Machine-learning estimates, not calculations

| crystal | theory | remark | work of separation [J/m²] |
|---|---|---|---|
| Cmcm Zr3AlN(021) on R-3m As(0001) | ML-estimated r²SCAN+rVV10 | - | 2.28 |
| Ni(001)–N-terminated tungsten carbide-structured TaN(10−12) interface | ML-estimated r²SCAN+rVV10 | this method has passed no lab check, and failed one on pairs that react | 3.1 |
| rhombohedral PdCoO2(0001) on top of tetragonal Pd4Se(100) | ML-estimated r²SCAN+rVV10 | - | 3.74 |
| Fm-3m AgBr(100) on I4/mmm La2O2Te(103) | ML-estimated r²SCAN+rVV10 | - | 0.84 |
| hexagonal AlB2(10-11) on top of cubic Ir(100) | ML-estimated r²SCAN+rVV10 | - | 5.06 |
| monoclinic TaAs2(10-1) on top of tetragonal TaO2(110) | ML-estimated r²SCAN+rVV10 | - | 1.13 |
| Fm-3m Al(110) on Pnma GeSe(001) | ML-estimated r²SCAN+rVV10 | this method failed a lab check: work of separation | 0.76 |
| Be(0001)–CaMoO4(001) interface | ML-estimated r²SCAN+rVV10 | this method failed a lab check: a work of adhesion's change between two substrates | 0.51 |
| hexagonal PdTe(0001) on top of WC-type ZrTe(10-11) | ML-estimated r²SCAN+rVV10 | - | 2.5 |
| hexagonal Zr5Ge3(10-10) on top of tetragonal FePd(001) | ML-estimated r²SCAN+rVV10 | - | 4.02 |
| cubic ScAl3(110) on top of hexagonal NbSe2(0001) | ML-estimated r²SCAN+rVV10 | - | 1.64 |
| cubic PbTe(110) on top of cubic SiGe(110) | ML-estimated r²SCAN+rVV10 | - | 1.01 |
| fcc Pt(100) on top of cubic CoAl2O4(110) | ML-estimated r²SCAN+rVV10 | this method failed a lab check: work of separation | 1.68 |
| hexagonal Pd2Si(11-21) on top of B2 TbMg(111) | ML-estimated r²SCAN+rVV10 | - | 2.85 |
| rhombohedral Pt3Te4(0001) on top of orthorhombic GeS(100) | ML-estimated r²SCAN+rVV10 | this method failed a lab check: work of separation | 0.39 |
| hexagonal Nb5N6(0001) on top of fluorite-type NiSi2(111) | ML-estimated r²SCAN+rVV10 | - | 2.27 |
| hcp Er(0001) on top of hexagonal ZrB2(10-11) | ML-estimated r²SCAN+rVV10 | - | 3.22 |
| Ir(111) on Ta-ended TaN(0001) (ε-TaN structure) | ML-estimated r²SCAN+rVV10 | this method has passed no lab check, and failed one on pairs that react | 6.69 |
| fcc Ac(111) on top of trigonal TiS2(0001) | ML-estimated r²SCAN+rVV10 | this method failed a lab check: work of separation | 2.24 |
| antifluorite K2S(111) on top of fluorite-type RaF2(111) | ML-estimated r²SCAN+rVV10 | - | 0.31 |
| Fd-3m LaPt2(111) on Fm-3m PbF2(111) | ML-estimated r²SCAN+rVV10 | this method failed a lab check: work of separation | 1.46 |
| hexagonal Nb2AlC(0001) on top of cubic LaTe(100) | ML-estimated r²SCAN+rVV10 | - | 2.11 |
| Fm-3m ErSb(100) on I-42m Cu2CdSnTe4(101) | ML-estimated r²SCAN+rVV10 | this method failed a lab check: work of separation | 0.75 |
| tetragonal TiAl3(001) on top of orthorhombic Pd2B(101) | ML-estimated r²SCAN+rVV10 | - | 3.67 |